barium manganese bismuth oxide BaMnBiO₆ (C2); ML-r2SCAN; Debye-averaged speed of sound 2.3 km/s
Gd6SiO2N3 (C2/m); ML-r2SCAN; Debye-averaged speed of sound 3.3 km/s
Er2P3Pd5 (C2/c); ML-r2SCAN; Debye-averaged speed of sound 2.5 km/s
strontium scandium zirconium nitride SrScZrN₃ (P6₃mc); ML-r2SCAN; Debye-averaged speed of sound 4.9 km/s
ScMgTa intermetallic (I4mm); ML-r2SCAN; Debye-averaged speed of sound 2.9 km/s
La₂Sc₃InSi₆O₂₁ (P1); ML-r2SCAN; Debye-averaged speed of sound 4.2 km/s
CuCo intermetallic (Pmmn); ML-r2SCAN; Debye-averaged speed of sound 3.2 km/s
niobium palladium boride NbPdB₃ (Cmcm); ML-r2SCAN; Debye-averaged speed of sound 4.4 km/s
LaMg3Fe2 (Pmmn); ML-r2SCAN; Debye-averaged speed of sound 2.7 km/s
barium ruthenium oxide Ba₂RuO₄ (P2₁/c); ML-r2SCAN+U; Debye-averaged speed of sound 2.5 km/s
CaAuAl₆ intermetallic (P4/mmm); ML-r2SCAN; Debye-averaged speed of sound 3.6 km/s
Pt₆InGa intermetallic (P4/mmm); ML-r2SCAN; Debye-averaged speed of sound 2.2 km/s
scandium bismuth oxide Sc₂BiO₂ (I4/mmm); ML-r2SCAN; Debye-averaged speed of sound 2.6 km/s
Mn₅Zn₃Ga₂Pt₅Rh₅ (Pmmm); ML-r2SCAN; Debye-averaged speed of sound 2.8 km/s
BaPt₄Al₆ intermetallic (P6̄m2); ML-r2SCAN; Debye-averaged speed of sound 2.8 km/s
FeSnAsO6 (P-31c); ML-r2SCAN; Debye-averaged speed of sound 4.8 km/s